Estimates for ideal, clean interfaces

Within ML-r2SCAN+rVV10, P63/mmc NiSb(0001) on Cmcm Ta3N5(001) (remark: this method failed a lab check: work of separation) is found to have a W_sep of 2.5 J/m².
Within ML-r2SCAN+rVV10, a film of Pm-3n V3Ge(100) on P-3m1 ZrTe2(0001) is found to have a W_sep of 1.62 J/m².
a film of P4/mmm FePt(001) on Pm-3m LaSn3(100) was studied in ML-r2SCAN+rVV10, where its W_sep equals 3.02 J/m².
a film of I4/mmm In(101) on P6_3/mmc Hf2S(0001) was studied in ML-r2SCAN+rVV10, where its W_sep equals 3.03 J/m².
Within ML-r2SCAN+rVV10, a film of Cmcm CaTi2O4(001) on Fm-3m KBr(100) (remark: this method failed a lab check: work of separation) is found to have a W_sep of 0.8 J/m².
a film of P4_2/mnm CoF2(101) on P3_121 Te(10-10) was studied in ML-r2SCAN+rVV10, where its W_sep equals 0.31 J/m².
a film of P6/mmm YSi2(11-20) on Pm-3m LaPb3(111) was studied in ML-r2SCAN+rVV10, where its W_sep equals 1.24 J/m².
Within ML-r2SCAN+rVV10, Pm-3m PdCu3(100) on Pm-3n V3Si(100) is found to have a W_sep of 3.8 J/m².
a film of Fm-3m YH2(111) on P6_3/mmc Hf3Al3C5(0001) was studied in ML-r2SCAN+rVV10, where its W_sep equals 1.73 J/m².
Within ML-r2SCAN+rVV10, I4/m Nb5Te4(110) on P4/mbm Mo3B2(110) is found to have a W_sep of 2.33 J/m².
a film of P3_121 GeO2(10-11) on P2/c ScTaO4(010) was studied in ML-r2SCAN+rVV10, where its W_sep equals 0.94 J/m².
Within ML-r2SCAN+rVV10, a film of R-3m As(0001) on Pnnm Zr2Se(110) is found to have a W_sep of 2.61 J/m².
P63/mcm Zr5Si3(10-10) on R32 Ni3S2(01-12) was studied in ML-r2SCAN+rVV10, where its W_sep equals 4.11 J/m².
a film of I4/mcm Mo5Si3(100) on I4/m Ta4N5(001) was studied in ML-r2SCAN+rVV10, where its W_sep equals 2.99 J/m².
Within ML-r2SCAN+rVV10, a film of P6_3/mmc Ti3AlC2(0001) on Fd-3m SrPd2(111) is found to have a W_sep of 2.79 J/m².
a film of P2_1/m Nb2Se3(10-1) on Fm-3m ScN(100) was studied in ML-r2SCAN+rVV10 (remark: this method failed a lab check: work of separation), where its W_sep equals 0.71 J/m².